Estimates, from a fitted model

Table. ML-estimated forbidden gap [electronvolts].
BaMgGe2O6 is 4.89
K3SbBiCl9 is 2.73
La3Ho2Zn9P11 is 0.45
AlIn2Ag2.95Cu0.05Se6 is 1.67
Lu0.89Tb0.11VO4 is 3.71
B0.25P0.75 is 1.15
Sr2NdNbO6 is 3.88
Zr0.96Tb0.04SnF6 is 5.16